Surrogate-model predictions

We ran surrogate HSE06 on a single Sb atom replacing B and Be at a site normally held by B side by side in h-BN (remark: shallow levels aren't counted) and found that its thermodynamic charge transition level (0/-1) from the valence band is 3.34 eV.
We ran surrogate HSE06 on a carbon interstitial beside boron at an aluminum site in wurtzite AlN (remark: shallow levels aren't counted) and found that its -1/-2 level relative to the VBM is 4.08 eV.
When a vacancy of Hf next to a vacancy of Hf in Hf0.5Zr0.5O2 in hafnia's polar orthorhombic form, with Hf and Zr in alternate (001) planes is calculated with estimated HSE06 (remark: shallow levels aren't counted), the thermodynamic charge transition level (-2/-3) from the valence band is 2.04 eV.
When interstitial H paired with an extra, interstitial Mn atom in rutile GeO2 is calculated with ML-estimated HSE06 (remark: shallow levels aren't counted), the E(+3/+2) − E_VBM is 1.76 eV.